Machine-learning estimates, not calculations

formula	space group	system	functional	remark	result
4H-SiC	P63mc	O on C's site next to W on Si's site	ML-HSE06	shallow levels aren't counted	transition level above valence band (0/-1) 2.82 eV
monoclinic hafnia	P2$_1$/c	B$_{Hf}$-F$_{O}$ complex	ML-estimated HSE06	-	binding energy (positive if they attract) (B_Hf(-1) + F_O(+1) → B_Hf–F_O(0)) 0.89 eV